# Values estimated by a neural network for possibly hypothetical materials (not first-principles results)

LiLaMg2 (space group C2)
functional: ML-r2SCAN
plasma frequency: 2.3 eV

NiSbS (space group C2/m)
functional: ML-r2SCAN+rVV10
plasma frequency: 3.1 eV

Ag8TeSe2 (space group Cm)
functional: ML-r2SCAN
plasma frequency: 1.3 eV

Bi5Br8 (space group C2/m)
functional: ML-r2SCAN+rVV10
plasma frequency: 1.5 eV